Surrogate-model predictions

Q: What does ML-predicted r²SCAN+rVV10 give for tetragonal Nb5Se4(110) on tetragonal PdHg(101)?
A: The interface separation energy is 1.21 J/m².

Q: What does ML-predicted r²SCAN+rVV10 give for monoclinic Pt3Si(10-1) on hexagonal Ti2InN(0001)?
A: The interface separation energy is 4.93 J/m².